# Learned estimates of DFT results

Formula & Functional & Remark & Unrelaxed work of separation [J/m²] \\
\hline
Lu$_3$Cr/amorphous Al$_2$O$_3$ stack & ML-r2SCAN meta-GGA & a learned potential made the glass & 3.99 \\
GaBe on amorphous SiO2 & ML-r2SCAN meta-GGA & a learned potential made the glass & 0.64 \\
Lu3Ga on amorphous SiO2 & ML-r2SCAN meta-GGA & a learned potential made the glass & 3.11 \\
Nb$_3$Ag/amorphous Al$_2$O$_3$ stack & ML-r2SCAN meta-GGA & a learned potential made the glass & 1.34 \\
Ru3Cu on amorphous Al2O3 & ML-r2SCAN meta-GGA & a learned potential made the glass & 1.48 \\
crystalline W$_3$Nb/amorphous HfSiO$_4$ stack & ML-r2SCAN meta-GGA & a learned potential made the glass & 2.04 \\
IrV/amorphous Al$_2$O$_3$ stack & ML-r2SCAN meta-GGA & a learned potential made the glass & 2.50 \\
BaCr/amorphous HfO$_2$ stack & ML-r2SCAN meta-GGA & a learned potential made the glass & 2.43 \\
crystalline Al$_3$Cu/amorphous Al$_2$O$_3$ stack & ML-r2SCAN meta-GGA & a learned potential made the glass & 1.69 \\
crystalline Zr$_3$TiN$_4$/amorphous Al$_2$O$_3$ stack & ML-r2SCAN meta-GGA & a learned potential made the glass & 1.63 \\
NbV/amorphous Al$_2$O$_3$ stack & ML-r2SCAN meta-GGA & a learned potential made the glass & 2.97 \\
crystalline Ir$_3$Ni/amorphous Al$_2$O$_3$ stack, with 7 interfacial O atoms per nm² & ML-r2SCAN meta-GGA & a learned potential made the glass & 1.34 \\
crystalline Pd$_3$Ir/amorphous HfSiO$_4$ stack, with 2 interfacial O atoms per nm² & ML-r2SCAN meta-GGA & a learned potential made the glass & 1.02 \\
crystalline TiVC2 on amorphous ZrO2 & ML-r2SCAN meta-GGA & a learned potential made the glass & 1.50 \\
Sc$_3$Ni/amorphous ZrO$_2$ stack & ML-r2SCAN meta-GGA & a learned potential made the glass & 4.62 \\
Ca$_3$Cr/amorphous HfSiO$_4$ stack & ML-r2SCAN meta-GGA & a learned potential made the glass & 2.85 \\